Properties predicted by machine learning for materials that may not exist (not calculations):

1. MnV4O12 in Pbcn, #60: ML-r2SCAN+U electron band mass 4.0 m_0
2. Ge2P2Se5 in P-3m1, #164: ML-r2SCAN+rVV10 electron band mass 0.215 m_0
3. RbLiTeO3 in P2_1/m, #11: ML-r2SCAN+rVV10 electron band mass 1.62 m_0
4. Ac2MnZrS6 in P2_1/c, #14: ML-r²SCAN electron band mass 1.44 m_0
5. K2Cu2HfTe4 in P4_2/mcm, #132: ML-r2SCAN+rVV10 electron band mass 0.69 m_0
6. CdInBr2F in P2_1/m, #11: ML-r2SCAN+rVV10 electron band mass 0.61 m_0
7. KPoSbS4 in Imma, #74: ML-r²SCAN electron band mass 0.36 m_0
8. MgV7Bi6As2O28 in P2_1/c, #14: ML-r2SCAN+U electron band mass 6.8 m_0
9. C12H14N2O2S in P2_1, #4: ML-r2SCAN+rVV10 electron band mass 6.1 m_0
10. CaReBr6 in R-3: ML-r2SCAN+rVV10 electron band mass 3.6 m_0
11. liberite (lithium beryllium silicate): ML-r²SCAN electron band mass 0.56 m_0
12. InGaTe2Se2O5 in Imm2: ML-r2SCAN+rVV10 electron band mass 0.67 m_0
13. Rb6Tc2Au3O2F22 in R-3m, #166: ML-r²SCAN electron band mass 11.2 m_0
14. B12H14I2Au2 in P21/c: ML-r2SCAN+rVV10 electron band mass 1.11 m_0
15. Bi4Si3O12 in C2/m: ML-r²SCAN electron band mass 1.32 m_0
16. TlBiTiO4 in P21/c: ML-r²SCAN electron band mass 0.81 m_0